These calculated values have been blurred a little, so none is exact.

Using approximate r2SCAN+rVV10 with HSE06 band edges, we find that the electron barrier height for Pd(111) on LiGaO2(100) (β-NaFeO2 structure) is about 2.21 eV.
Our approximate DFT (r2SCAN) estimate of the trap level E_t − E_v (−/0) for Al on Si's site next to interstitial O in beta-Si3N4 (P63/m) is 0.22 eV.
Here the metastable trap level E_t − E_v (−/0) for the Ge–N complex (Ge_Al–N_i) in AlN is given by approximate hybrid DFT (HSE06) as 4.66 eV.
We report the approximate hybrid DFT (HSE06) binding energy of the complex for neutral pair from neutral constituents (energy released on pairing) for Sr on Zr's site next to Ta on Zr's site in monoclinic ZrO2 (P21/c) (remark: the host may rearrange around Sr_Zr(0)) as about 3.61 eV.
Question: For the C–Mg complex (CO–MgHf) in ferroelectric orthorhombic HfO2, what is the binding energy of the complex for (C_O–Mg_Hf)⁻ from C_O⁺ + Mg_Hf²⁻ (energy released on pairing) in approximate DFT (r2SCAN)? Answer: 0.89 eV.
Entry for the InAs/GaSb(001) interface: approximate hybrid DFT (HSE06) barrier height for electrons going from GaSb to InAs = about -0.9 eV.
What does approximate hybrid DFT (HSE06) give for the binding energy of the complex for neutral pair from neutral constituents (energy released on pairing) of the Mg–H complex (Mg_Ga–H_i) in GaAs? 1.6 eV.
As for WSTe on WS2 (remark: this method failed a lab check: barrier for holes), the barrier height for holes going from WS2 to WSTe with approximate r2SCAN+rVV10 with HSE06 band edges comes out at about -0.69 eV.
Evaluating the binding energy of the complex for neutral pair from neutral constituents (energy released on pairing) for the S–Te complex (SAs–TeAs) in CuAu-type InGaAs2 (chemically ordered alloy) with approximate hybrid DFT (HSE06) gives about -0.3 eV.
